ML-r2SCAN gives Ba2CuGa6Si (space group R-3m) a states at the Fermi level of 0.304 per eV per atom.

ML-r2SCAN predicts that Ca2Pt3Ga (space group R-3m) has a states at Fermi level with spin-orbit coupling of 0.392 per eV per atom.

ML-r2SCAN gives ScAg5Al2 (space group I4/mmm) a lowest plasma frequency of 4.36 eV.

ML-r2SCAN+rVV10 and r2SCAN predicts that VIn2Ga6P2S14 (space group P1) has a largest longitudinal e of 0.39 C/m².

ML-r2SCAN predicts that BiMgO(VO4) (space group P-1) has a widest phonon gap of 142 cm-1.

ML-r2SCAN gives CsRu2Ge2 (space group P6_3/mmc) an elastic constant (C11) of 126 GPa.

ML-r2SCAN with spin–orbit coupling predicts that LuCsS2 (space group I4_1/amd) has a valence spin splitting coefficient α of 0.0000 eV Å.

ML-r2SCAN gives La3Ag2Rh2Ga4 (space group P-3m1) a Poisson ratio of 0.368.

ML-r2SCAN+rVV10 gives InMnAsS (space group R3m) an elastic constant (C33) of 86 GPa.

ML-r2SCAN predicts that Ca4CuIn12 (space group P-3) has a cohesive energy with spin-orbit coupling of 2.68 eV/atom.

ML-r2SCAN predicts that Eu2CoRh3Au4 (space group Imm2) has an interband ε2 (5 eV) of 5.90.

ML-r2SCAN gives Sc4TiCrFeAs6 (space group I4/m) a highest plasma frequency of 2.76 eV.